Properties predicted by machine learning for possibly hypothetical materials (not simulated directly)

Zr2TaTi6Pb in Pmma was studied in ML-PBEsol, where its D(EF) equals 1.22 per eV per atom.